Approximate values: calculated results with some random noise added.

Within the approximate r²SCAN approximation, the impurity energy at the interface relative to the Si interior for interstitial F at the Si0.75Ge0.25/Si(110) interface (1.19×10¹⁴ per cm²) (remark: the alloy is an ordered stand-in) takes the value about 0.0 eV.
In approximate r²SCAN, the segregation energy from bulk AlN associated with Al- or Ga-site In at the AlN-on-GaN(0001) interface (0.71×10¹⁴ per cm²) is about 0.03 eV.
At the approximate r²SCAN level, the segregation energy from bulk GaP for interstitial Na at the GaP/Si(001) interface (0.84×10¹⁴ per cm²) is -0.2 eV.
For As- or P-site Sb at the In0.5Ga0.5P-on-GaAs(001) interface (1.56×10¹⁴ per cm²), approximate HSE06 gives the segregation energy from bulk GaAs as 0.03 eV.
Evaluating the impurity energy at the interface relative to the Si interior for interstitial F at the Si0.5Ge0.5/Si(001) interface (1.69×10¹⁴ per cm²) (remark: the alloy is an ordered stand-in) with approximate r²SCAN gives about 0.02 eV.
At the approximate HSE06 level, the segregation energy from bulk GaP for interstitial F at the GaP/Si(001) interface (1.69×10¹⁴ per cm²) is -0.63 eV.
The impurity energy at the interface relative to the Ge interior for interstitial Li at the Si0.5Ge0.5/Ge(001) interface (1.55×10¹⁴ per cm²) (remark: the alloy is an ordered stand-in), according to approximate HSE06, is about -0.03 eV.
Here the segregation energy from bulk GaN for Ga- or In-site Al at the In0.25Ga0.75N-on-GaN(0001) interface (2.85×10¹⁴ per cm²) is given by approximate r²SCAN as -0.02 eV.
In the approximate HSE06 description of Ga- or In-site Si at the In0.5Ga0.5P-on-GaAs(001) interface (1.56×10¹⁴ per cm²), the segregation energy from bulk GaAs is about -0.2 eV.
Method: approximate HSE06; property: segregation energy from bulk Si0.5Ge0.5; structure: Sn_Ge or Sn_Si at the Si0.5Ge0.5/Si(111) interface (1.95×10¹⁴ per cm²) (remark: the alloy is an ordered stand-in); value: -0.11 eV.
For the impurity energy at the interface relative to the Ge interior for interstitial O at the Ge/Si(001) interface (1.69×10¹⁴ per cm²) (remark: a nearly equal site gives another shift), the approximate r²SCAN value is about -1.63 eV.
Using approximate HSE06, we find that the segregation energy from bulk AlN for tellurium occupying the nitrogen site at the boundary between the AlN layer and the underlying GaN(0001) (2.85×10¹⁴ per cm²) is about -1.17 eV.
Note on interstitial Br at the GaAs/Ge(110) interface (1.46×10¹⁴ per cm²) (remark: another sort of site lies lower): impurity energy at the interface relative to the Ge interior with approximate r²SCAN is -0.38 eV.
For a system consisting of oxygen occupying the nitrogen site at the boundary between the In0.25Ga0.75N layer and the underlying GaN(0001) (0.95×10¹⁴ per cm²), the approximate r²SCAN segregation energy from bulk In0.25Ga0.75N is -0.05 eV.
For Al- or In-site Be at the In0.5Al0.5As-on-InP(001) interface (1.43×10¹⁴ per cm²), we find the approximate HSE06 segregation energy from bulk In0.5Al0.5As to be 0.05 eV.
The segregation energy from bulk In0.5Al0.5As obtained with approximate r²SCAN for As- or P-site Bi at the In0.5Al0.5As-on-InP(001) interface (0.72×10¹⁴ per cm²) is about -0.2 eV.
The approximate r²SCAN functional places the segregation energy from bulk Al0.25Ga0.75N for Si in place of Al or Ga at the interface of Al0.25Ga0.75N on GaN(0001) (2.85×10¹⁴ per cm²) at -0.08 eV.
